## Rb5AuO4 (C2/m)
ML-r2SCAN meta-GGA results
remark: without LO-TO splitting
highest phonon wavenumber at q = 0 (without LO–TO splitting): 518 cm⁻¹

## Ca₄SbPO (No. 107)
ML-r2SCAN meta-GGA results
remark: without LO-TO splitting
highest phonon wavenumber at q = 0 (without LO–TO splitting): 395 cm⁻¹

## FeSbF₆ (No. 12)
ML-r2SCAN meta-GGA results
remark: without LO-TO splitting
highest phonon wavenumber at q = 0 (without LO–TO splitting): 542 cm⁻¹

## Sc6Zn5Si (Cmmm)
ML-r2SCAN meta-GGA results
remark: without LO-TO splitting
highest phonon wavenumber at q = 0 (without LO–TO splitting): 283 cm⁻¹

## LaGa₃SiO₈ (No. 2)
ML-r2SCAN meta-GGA results
remark: without LO-TO splitting
highest phonon wavenumber at q = 0 (without LO–TO splitting): 1006 cm⁻¹

## CoSO₄·H₂O (No. 15)
ML-r2SCAN+U results
remark: without LO-TO splitting
highest phonon wavenumber at q = 0 (without LO–TO splitting): 3431 cm⁻¹

## Mg₃O₂Se (No. 139)
ML-r2SCAN meta-GGA results
remark: without LO-TO splitting
highest phonon wavenumber at q = 0 (without LO–TO splitting): 561 cm⁻¹

## SnCl2 (Pnma)
ML-r2SCAN+rVV10 results
remark: without LO-TO splitting
highest phonon wavenumber at q = 0 (without LO–TO splitting): 247 cm⁻¹

## KNbBr6 (F-43m)
ML-r2SCAN+rVV10 results
remark: without LO-TO splitting
highest phonon wavenumber at q = 0 (without LO–TO splitting): 256 cm⁻¹

## InCo₂SnF₁₂ (No. 9)
ML-r2SCAN meta-GGA results
remark: without LO-TO splitting
highest phonon wavenumber at q = 0 (without LO–TO splitting): 636 cm⁻¹

## Cu₃VS₄ (No. 215)
ML-r2SCAN meta-GGA results
remark: without LO-TO splitting
highest phonon wavenumber at q = 0 (without LO–TO splitting): 446 cm⁻¹

## Cs₂HgF₄ (No. 139)
ML-r2SCAN meta-GGA results
remark: without LO-TO splitting
highest phonon wavenumber at q = 0 (without LO–TO splitting): 370 cm⁻¹